Neural-network predictions (not simulated directly).

formula  space group  case  functional  remark  result
P42/mnm MoO2(100) on P6/mmm TaB2(10-11), fit 2  -  -  ML-r²SCAN+rVV10  this method failed a lab check  interfacial work of separation 1.58 J m-2
Al2O3 with an AlZn metal gate  -  -  ML-r2SCAN  a learned potential made the glass  work of separation W_sep without relaxation 1.41 J m-2
melt-quenched amorphous Si-Sr-O-N (cation ratio Si:Sr = 53:47, N/(N+O) = 0.18)  -  -  an ML model of a learned potential  -  ρ 3.60 g/cc
MgGa14SnAs16  I-42m  (110)-oriented surface  ML-r2SCAN  -  E_surf 0.67 J m-2
CuV2Ni9  P4/mmm  -  ML-r2SCAN  -  plasma energy 2.43 eV
Ba3PbSe4  Pm-3m  -  ML-r²SCAN+rVV10  -  effective mass of electrons 0.230 mₑ
BaCa2O3  P3  N substituting for O (NO)  ML-r²SCAN with HSE06 band edges  further charges may be stable  trap level E_t − E_v (-/0) 2.30 eV
Mg2MnNiAg10P  Pnma  (001)-oriented surface  ML-r2SCAN  -  E_surf 0.95 J m-2
K2ZnZrSe3S  Pm  -  ML-r2SCAN  without LO-TO splitting  highest phonon wavenumber at q = 0 (without LO–TO splitting) 323 cm^-1
melt-quenched amorphous Zr–W–Al–B (35 at.% Zr, 12 at.% W, 8 at.% Al and 45 at.% B)  -  -  ML-r2SCAN  a learned potential made the glass  ρ 7.33 g/cc
NbCo8Mo3  P3m1  -  ML-r2SCAN  -  plasma energy 2.60 eV
LiTlTe  P4/nmm  (100) surface  ML-r²SCAN+rVV10  -  E_surf 0.34 J m-2
ZrRh3 (110) on an Ag2BaGeS4 (100) substrate  -  -  ML-r²SCAN+rVV10 with HSE06 band edges  this method failed a lab check  electron barrier height 1.15 eV
K2LiAs  Cmcm  -  ML-r2SCAN  -  optical dielectric constant 5.24
ordered Ag3In0.5Al0.5  C2/m  -  ML-r2SCAN  -  plasma energy 7.59 eV
SrPo  R-3m  -  ML-HSE06  -  predicted electronic band gap 2.15 eV